Estimates, from a fitted model

# ML-estimated elastic constant C11 [GPa]; ML-estimated characteristic Debye temperature [K]; ML-estimated thermal conductivity [W/(m K)]; ML-estimated polycrystalline bulk modulus [GPa]
In$_{3}$Cu$_{3}$Se$_{6}$S = 83 220 2.28 56
Nb$_{0.45}$Mo$_{0.55}$ = 373 380 116 221
cubic Al$_{0.752}$Ga$_{0.048}$Co$_{6.32}$W$_{0.88}$ (Pm-3m) = 268 450 20.9 207
Sb$_{0.3}$Bi$_{0.7}$ = 73 140 10.1 35.3
Pb$_{3}$ZnNb$_{2}$O$_{9}$ = 159 310 1.23 109
Eu4.65Ga3.35O12 = 234 410 5.1 155
LaHg$_{9}$Se$_{6}$Cl$_{9}$ = 41.1 140 0.362 27.3
Na6FeF8 = 88 440 2.75 53
PdF = 106 250 31.1 88
FeO$_{9}$Pb$_{3}$Sb$_{2}$ = 158 300 1.78 101
Nd0.05Ce0.95B6 = 468 670 43.7 173
CoGe2 = 235 400 33.5 143
GdRu$_{4}$Sb$_{12}$ = 175 260 2.56 102
NiSc$_{4}$Ti$_{4}$WO$_{18}$ = 263 570 2.81 180
Mn$_{0.45}$Zn$_{0.61}$Co$_{1.94}$Ge$_{0.4}$O$_{3.6}$ = 228 460 3.34 160
Zr$_{3}$Te$_{4}$O$_{18}$ = 285 500 7.6 135
F$_{0.954}$Ta$_{3.816}$Te$_{4}$ = 72 170 1.72 47.4
Cr$_{0.4}$Re$_{0.6}$O$_{2}$ = 340 550 10.7 234
Mg0.9Sc0.1 = 74 410 40.1 39.8
SnO$_{0.6}$S$_{1.4}$ = 100 260 3.43 37.7
SbF$_{5}$ = 34.5 230 2.57 14.2
Sn$_{0.498}$Pt$_{0.498}$S$_{0.966}$I$_{0.038}$ = 126 230 2.88 81
K$_{3}$Ta$_{3}$Ge$_{2}$O$_{13}$ = 200 410 1.85 108
Mg2C = 273 800 20.3 98
LaAlCu2 = 120 230 16.8 73
Ba$_{2}$Mg$_{4}$TiSn$_{6}$ = 81 240 1.01 44.4
CsSbO$_{3}$ = 107 260 2.54 47.6
cubic Zn$_{0.2}$Cu$_{0.8}$ (Fm-3m) = 160 330 218 131
Ni$_{0.4}$Zr$_{0.6}$ = 169 260 7.2 118
Ni$_{0.94}$Zn$_{0.06}$ = 266 460 108 184
MoSi$_{1.967}$Sn$_{0.1}$ = 389 720 19.0 202
BeVPt = 344 380 17.9 213